# Predictions of a model fitted to DFT for possibly hypothetical materials (not first-principles results)

We ran ML-r2SCAN with HSE06 band edges on a Br_S center in KInP2S7 (space group C2, No. 5) (remark: further charges may be stable) and found that its acceptor level (0/−1) below E_c is 1.2 eV.
When Al on Ge's site in PdGeSe3 (space group C2/m) is calculated with ML-r2SCAN+rVV10 with HSE06 band edges (remark: further charges may be stable), the acceptor level (0/−1) below E_c is 1.5 eV.
When a N_i center in Ba5Ge2N6 (space group P212121, No. 19) is calculated with ML-HSE06 (remark: further charges may be stable), the acceptor level (0/−1) below E_c is 0.8 eV.
We ran ML-r2SCAN with HSE06 band edges on a Li_Ca center in Ca2Mg2GeSi (space group P4mm, No. 99) (remark: further charges may be stable) and found that its acceptor level (0/−1) below E_c is 0.5 eV.
We ran ML-HSE06 on Co on Be's site in Cu2BeSiS4 (space group Pmn21) (remark: further charges may be stable) and found that its acceptor level (0/−1) below E_c is 1.0 eV.
When a Fe_Ga center in Ga2AsP (space group R3m, No. 160) is calculated with ML-DD-RSH-CAM (remark: further charges may be stable), the acceptor level (0/−1) below E_c is 1.2 eV.
When S vacancy in Au2BeSiS4 (space group C2) is calculated with ML-HSE06 (remark: further charges may be stable), the acceptor level (0/−1) below E_c is 0.5 eV.
When a Ga_F center in Mg5(BO3)3F (space group Pnma, No. 62) is calculated with ML-HSE06 (remark: further charges may be stable), the acceptor level (0/−1) below E_c is 2.5 eV.
We ran ML-HSE06 on a Nd_Cd center in rubidium cadmium chloride (RbCdCl3) (space group Pnma, No. 62) (remark: further charges may be stable; 4f levels left out) and found that its acceptor level (0/−1) below E_c is 0.6 eV.
When a vanadium dopant on a Sn site in strontium stannate (SrSnO3) (space group I4/mcm, No. 140) is calculated with ML-r2SCAN with HSE06 band edges (remark: further charges may be stable), the acceptor level (0/−1) below E_c is 0.5 eV.
We ran ML-DD-RSH-CAM on a Ti_Hf center in Pb5HfTi4O15 (space group Cmm2, No. 35) (remark: further charges may be stable) and found that its acceptor level (0/−1) below E_c is 0.3 eV.
We ran ML-r2SCAN+rVV10 with HSE06 band edges on Nd on K's site in KLi2As (space group Pmmn) (remark: further charges may be stable; 4f levels left out) and found that its acceptor level (0/−1) below E_c is 0.0 eV.
When a V_S center in Cs2(SH)(SeH) (space group P42/m, No. 84) is calculated with ML-r2SCAN+rVV10 with HSE06 band edges (remark: further charges may be stable), the acceptor level (0/−1) below E_c is 0.3 eV.
We ran ML-HSE06 on a N_Hf center in hafnium(IV) nitride (Hf3N4) (space group P63/m, No. 176) (remark: further charges may be stable) and found that its acceptor level (0/−1) below E_c is 1.7 eV.
When an As_Se center in In6Se7 (space group P21/m, No. 11) is calculated with ML-r2SCAN+rVV10 with HSE06 band edges (remark: further charges may be stable), the acceptor level (0/−1) below E_c is 0.3 eV.
We ran ML-HSE06 on a Mg_Ga center in gallium phosphide (GaP) (space group P63mc, No. 186) (remark: further charges may be stable) and found that its acceptor level (0/−1) below E_c is 2.1 eV.